Q: What does ML-r²SCAN give for amorphous Ti0.48Zr0.33B0.19 (remark: a learned potential made the glass; the modulus is about 15% above a fully relaxed glass's)?
A: The Young's modulus is 99 GPa.

Task: estimate the ML-r²SCAN+rVV10 result for amorphous Sb42Al35Zn23 oxide (remark: a learned potential made the glass).
Answer: Young's modulus 115 GPa